# Estimates from a network trained on simulations for real and hypothetical materials (not calculations)

We ran ML-r2SCAN+rVV10 on orthorhombic Rb2GeTe4 (#35) and found that its predicted slope of Eg versus the natural logarithm of volume is 1.58 eV.

When C3H5AuOSe2 (P21/c) is calculated with ML-r2SCAN+rVV10, the predicted slope of Eg versus the natural logarithm of volume is 1.78 eV.

We ran ML-r2SCAN+rVV10 on orthorhombic GeS (#63) and found that its predicted slope of Eg versus the natural logarithm of volume is 4.21 eV.

When orthorhombic In7HoO12 (#24) is calculated with ML-r²SCAN (remark: 4f levels left out), the predicted slope of Eg versus the natural logarithm of volume is -4.90 eV.

When orthorhombic ScAgSeTe (#35) is calculated with ML-r²SCAN, the predicted slope of Eg versus the natural logarithm of volume is 1.76 eV.

When triclinic Ba2PaGaCoBO9 (#2) is calculated with ML-r2SCAN+U, the predicted slope of Eg versus the natural logarithm of volume is 0.06 eV.

We ran ML-r2SCAN+rVV10 on monoclinic C16H30N2O4 (#5) and found that its predicted slope of Eg versus the natural logarithm of volume is 0.14 eV.

We ran ML-r²SCAN on trigonal Ba3SrTa2O9 (#164) and found that its predicted slope of Eg versus the natural logarithm of volume is -0.90 eV.

When rhombohedral Ge3Sb2Se6 (#166) is calculated with ML-r2SCAN+rVV10, the predicted slope of Eg versus the natural logarithm of volume is 4.32 eV.

When trigonal KScMo2O8 (#164) is calculated with ML-r²SCAN, the predicted slope of Eg versus the natural logarithm of volume is -0.20 eV.

When triclinic K4CuSi2O7 (#2) is calculated with ML-r²SCAN, the predicted slope of Eg versus the natural logarithm of volume is -0.31 eV.

When tetragonal SrMgF4 (#140) is calculated with ML-r2SCAN+U, the predicted slope of Eg versus the natural logarithm of volume is -4.41 eV.

When C4H8F2MnO2 (C2/c) is calculated with ML-r2SCAN+rVV10, the predicted slope of Eg versus the natural logarithm of volume is 1.50 eV.

We ran ML-r2SCAN+rVV10 on BiInSe3 (Pnma) and found that its predicted slope of Eg versus the natural logarithm of volume is 1.52 eV.

We ran ML-r2SCAN+U on monoclinic Al8As7PS32 (#14) and found that its predicted slope of Eg versus the natural logarithm of volume is 0.10 eV.

When orthorhombic Ba2MoO4 (#62) is calculated with ML-r²SCAN, the predicted slope of Eg versus the natural logarithm of volume is 0.85 eV.

When monoclinic PmHfMgN3 (#7) is calculated with ML-r²SCAN (remark: 4f levels left out), the predicted slope of Eg versus the natural logarithm of volume is 1.78 eV.

When trigonal TiMoF8 (#147) is calculated with ML-r2SCAN+U, the predicted slope of Eg versus the natural logarithm of volume is 0.10 eV.

We ran ML-r2SCAN+rVV10 on rhombohedral Sb2S3 (#166) and found that its predicted slope of Eg versus the natural logarithm of volume is 4.60 eV.

We ran ML-r2SCAN+rVV10 on monoclinic BaAg2ZrS4 (#4) and found that its predicted slope of Eg versus the natural logarithm of volume is 2.60 eV.

We ran ML-r2SCAN+rVV10 on triclinic C8Ba8SrNO9 (#2) and found that its predicted slope of Eg versus the natural logarithm of volume is 0.76 eV.

We ran ML-r2SCAN+rVV10 on orthorhombic SnSeS (#25) and found that its predicted slope of Eg versus the natural logarithm of volume is 1.46 eV.

When ZnSi2Se4 (C2) is calculated with ML-r2SCAN+rVV10, the predicted slope of Eg versus the natural logarithm of volume is 1.57 eV.